Q: What does ML-r²SCAN give for NiCo3Sb3S5 in R3?
A: The d(log moment)/d(log volume) is 2.64.

Task: estimate the ML-r²SCAN result for La3Cu2Rh2 in Immm.
Answer: d(log moment)/d(log volume) 1.54

Task: estimate the ML-r²SCAN result for Co2Pd in Pnma.
Answer: d(log moment)/d(log volume) 0.33

Q: What does ML-r²SCAN give for Mn2Ni9Al in P4/mmm?
A: The d(log moment)/d(log volume) is 0.70.

Q: What does ML-r²SCAN give for Y5Ni9Mo10Pt6 in R-3m?
A: The d(log moment)/d(log volume) is 6.33.

Task: estimate the ML-r²SCAN result for V6Re in R-3.
Answer: d(log moment)/d(log volume) 11.47

Task: estimate the ML-r²SCAN result for Pd7Cu in Fm-3m.
Answer: d(log moment)/d(log volume) 4.06

Q: What does ML-r²SCAN give for Ba3ScRuAsO4 in P4/nmm?
A: The d(log moment)/d(log volume) is 1.66.